Approximate values from a learned model for materials that may not exist.

We ran an ML model of a dielectric-dependent hybrid with spin–orbit coupling on the KTaO₃–Ba₀.₅Sr₀.₅Hf₀.₂₅Ti₀.₇₅O₃ heterointerface, (001) orientation, at the in-plane lattice constant of PbHfO₃ (remark: this method failed a lab check) and found that its conduction band offset E_c(second layer) − E_c(first layer) is -0.09 eV.